Estimates for ideal, clean interfaces

Crystal, Theory, Remark, Work of separation [J/m^2]
P63/mmc Cr2AlC(0001) on I4/mcm W5Si3(100), surrogate r²SCAN+rVV10, -, 3.79
Fm-3m Al(111) on Pm-3m ScRh3(111), surrogate r²SCAN+rVV10, -, 4.6
RbTbSe2(10-11) (R-3m)/Rb2Se(110) (Fm-3m) stack, surrogate r²SCAN+rVV10, -, 0.38
I4/mcm Ta2B(101) on Fm-3m Rh(110), surrogate r²SCAN+rVV10, -, 5.81
Mo3Ga(110) (Pm-3n)/CaMgC2O6(10-11) (R-3) stack, surrogate r²SCAN+rVV10, this method failed a lab check: work of separation, 0.9
YNi2(111) (Fd-3m)/Nd(0001) (P6_3/mmc) stack, surrogate r²SCAN+rVV10, -, 2.38
GaP(111)B (F-43m)/YI3(0001) (R-3) stack, surrogate r²SCAN+rVV10, -, 0.25
R-3m NaHF2(01-12) on R-3m SrCN2(11-20), surrogate r²SCAN+rVV10, -, 0.51
R-3m Ti8C5(01-12) on Im-3m Na(110), surrogate r²SCAN+rVV10, -, 0.92
Os(0001) (P6_3/mmc)/Te2SO7(110) (Pmn2_1) stack, surrogate r²SCAN+rVV10, this method failed a lab check: work of separation, 1.38
Cmcm YGe(001) on Fm-3m InTe(100), surrogate r²SCAN+rVV10, -, 1.06
Mo(100) (Im-3m)/Bi3Se4(0001) (R-3m) stack, surrogate r²SCAN+rVV10, -, 3.08